{"compound": "bilayer Nb2AgTe4", "method": "ML-r2SCAN+rVV10", "remark": "this method failed a lab check", "work of adhesion (W_ad) [J m⁻²]": 0.449}
{"compound": "GeO in bilayer form", "method": "ML-r2SCAN+rVV10", "remark": "this method failed a lab check", "work of adhesion (W_ad) [J m⁻²]": 0.439}
{"compound": "Hg₂S₃O₁₀ in bilayer form", "method": "ML-r2SCAN+rVV10", "remark": "this method failed a lab check", "work of adhesion (W_ad) [J m⁻²]": 0.328}
{"compound": "NbOCl₂ in bilayer form", "method": "ML-r2SCAN+rVV10", "remark": "this method failed a lab check", "work of adhesion (W_ad) [J m⁻²]": 0.218}
{"compound": "stack of two I monolayers", "method": "ML-r2SCAN+rVV10", "remark": "this method failed a lab check", "work of adhesion (W_ad) [J m⁻²]": 0.235}
{"compound": "Ga₂Te₃ in bilayer form", "method": "ML-r2SCAN+rVV10", "remark": "this method failed a lab check", "work of adhesion (W_ad) [J m⁻²]": 0.256}
{"compound": "GdSiI in bilayer form", "method": "ML-r2SCAN+rVV10", "remark": "this method failed a lab check", "work of adhesion (W_ad) [J m⁻²]": 0.261}
{"compound": "VSeF₃ in bilayer form", "method": "ML-r2SCAN+rVV10", "remark": "this method failed a lab check", "work of adhesion (W_ad) [J m⁻²]": 0.273}